GeSb4S7 in P21/m, Co on Ge's site by ML-r2SCAN+rVV10 with HSE06 band edges (remark: further charges may be stable) → E(0/-) - E$_{VBM}$ 1.2 eV
ZnGaSnSb$_{3}$ in I$\bar{4}$2d, no. 122, Sb self-interstitial by ML-r2SCAN+rVV10 with HSE06 band edges (remark: further charges may be stable) → E(0/-) - E$_{VBM}$ 0.3 eV
titanium(IV) oxide (TiO$_{2}$) in I$\bar{4}$2d, no. 122, N at the O position by ML-DD-RSH-CAM (remark: further charges may be stable) → E(0/-) - E$_{VBM}$ 4.3 eV
MgBeSn$_{2}$P$_{4}$ in I$\bar{4}$, no. 82, S at the P position by ML-HSE06 hybrid DFT (remark: further charges may be stable) → E(0/-) - E$_{VBM}$ 1.4 eV
Sr$_{2}$GaSiP in P2$_{1}$/m, no. 11, Li at the Sr position by ML-DD-RSH-CAM (remark: further charges may be stable) → E(0/-) - E$_{VBM}$ 0.0 eV
CsRbP$_{3}$ in Fmmm, no. 69, Se at the P position by ML-HSE06 hybrid DFT (remark: further charges may be stable) → E(0/-) - E$_{VBM}$ 0.8 eV
trirutile magnesium bismuthate, Sn at the Bi position by ML-r2SCAN with HSE06 band edges (remark: further charges may be stable) → E(0/-) - E$_{VBM}$ 0.6 eV
Si in Fd-3m, Al on Si's site by ML-HSE06 hybrid DFT (remark: further charges may be stable) → E(0/-) - E$_{VBM}$ 0.1 eV
Ag$_{3}$NbS$_{4}$ in P$\bar{4}$3m, no. 215, C at the S position by ML-r2SCAN+rVV10 with HSE06 band edges (remark: further charges may be stable) → E(0/-) - E$_{VBM}$ 1.4 eV
ScInSe$_{2}$ in R3m, no. 160, Sc vacancy by ML-HSE06 hybrid DFT (remark: further charges may be stable) → E(0/-) - E$_{VBM}$ 0.0 eV
C$_{19}$H$_{18}$N$_{2}$ in P$\bar{1}$, no. 2, N-on-C antisite defect by ML-HSE06 hybrid DFT (remark: further charges may be stable) → E(0/-) - E$_{VBM}$ 2.2 eV
TiPbO4 in Cmmm, Al on Ti's site by ML-HSE06 hybrid DFT (remark: further charges may be stable) → E(0/-) - E$_{VBM}$ 0.5 eV
CaPb$_{3}$Br$_{8}$ in R$\bar{3}$m, no. 166, Br vacancy by ML-r2SCAN+rVV10 with HSE06 band edges (remark: further charges may be stable) → E(0/-) - E$_{VBM}$ 3.0 eV
Bi$_{2}$Te$_{2}$S in R$\bar{3}$m, no. 166, Al at the Te position by ML-HSE06 hybrid DFT (remark: further charges may be stable) → E(0/-) - E$_{VBM}$ 0.4 eV
Er$_{2}$MgSe$_{4}$ spinel, Cr at the Mg position by ML-HSE06 hybrid DFT (remark: further charges may be stable; 4f levels left out) → E(0/-) - E$_{VBM}$ 1.8 eV
SiAsTe$_{3}$ in R$\bar{3}$, no. 148, C at the Te position by ML-r2SCAN+rVV10 with HSE06 band edges (remark: further charges may be stable) → E(0/-) - E$_{VBM}$ 0.1 eV
zinc silicon diphosphide (ZnSiP$_{2}$) in I$\bar{4}$2d, no. 122, Si-on-P antisite defect by ML-DD-RSH-CAM (remark: further charges may be stable) → E(0/-) - E$_{VBM}$ 0.8 eV
tetragonal sodium cobalt diphosphate, Na-on-P antisite defect by ML-r2SCAN with HSE06 band edges (remark: further charges may be stable) → E(0/-) - E$_{VBM}$ 1.8 eV
Sr$_{3}$AlSb$_{3}$ in Cmce, no. 64, Mg at the Al position by ML-HSE06 hybrid DFT (remark: further charges may be stable) → E(0/-) - E$_{VBM}$ 0.0 eV
AgInS2 in I-42d, Ag vacancy by ML-r2SCAN+rVV10 with HSE06 band edges (remark: further charges may be stable) → E(0/-) - E$_{VBM}$ 0.1 eV
TlPSeS$_{2}$ in Immm, no. 71, P vacancy by ML-HSE06 hybrid DFT (remark: further charges may be stable) → E(0/-) - E$_{VBM}$ 1.1 eV
RbSr2RuO5 in Immm, Cl on O's site by ML-r2SCAN with HSE06 band edges (remark: further charges may be stable) → E(0/-) - E$_{VBM}$ 2.4 eV
C$_{12}$H$_{14}$N$_{4}$O$_{6}$Zn in P$\bar{1}$, no. 2, C-on-H antisite defect by ML-DD-RSH-CAM (remark: further charges may be stable) → E(0/-) - E$_{VBM}$ 4.2 eV
NiGaO$_{3}$ in P$\bar{1}$, no. 2, O vacancy by ML-HSE06 hybrid DFT (remark: further charges may be stable) → E(0/-) - E$_{VBM}$ 1.6 eV
Sr$_{2}$Bi$_{2}$Te$_{5}$ in P$\bar{3}$m1, no. 164, Bi-on-Te antisite defect by ML-HSE06 hybrid DFT (remark: further charges may be stable) → E(0/-) - E$_{VBM}$ 0.1 eV
strontium metasilicate (SrSiO$_{3}$) in R3m, no. 160, Mg at the Si position by ML-r2SCAN with HSE06 band edges (remark: further charges may be stable) → E(0/-) - E$_{VBM}$ 0.8 eV
As2S3 in P-1, F on S's site by ML-HSE06 hybrid DFT (remark: further charges may be stable) → E(0/-) - E$_{VBM}$ 1.5 eV
sodium hexafluoroarsenate(V) (NaAsF$_{6}$) in R$\bar{3}$, no. 148, F self-interstitial by ML-HSE06 hybrid DFT (remark: further charges may be stable) → E(0/-) - E$_{VBM}$ 3.7 eV
ordered ZnTe$_{0.25}$S$_{0.75}$ in R3m, no. 160, Te-on-Zn antisite defect by ML-r2SCAN+rVV10 with HSE06 band edges (remark: further charges may be stable) → E(0/-) - E$_{VBM}$ 0.9 eV
aluminium orthovanadate (AlVO$_{4}$) in P$\bar{1}$, no. 2, Fe at the vanadium position by ML-r2SCAN with HSE06 band edges (remark: further charges may be stable) → E(0/-) - E$_{VBM}$ 2.7 eV
SrGe$_{2}$O$_{5}$ in P$\bar{1}$, no. 2, O vacancy by ML-r2SCAN with HSE06 band edges (remark: further charges may be stable) → E(0/-) - E$_{VBM}$ 4.2 eV
NASICON-type NaHf$_{2}$(AsO$_{4}$)$_{3}$, Si at the As position by ML-r2SCAN with HSE06 band edges (remark: further charges may be stable) → E(0/-) - E$_{VBM}$ 1.7 eV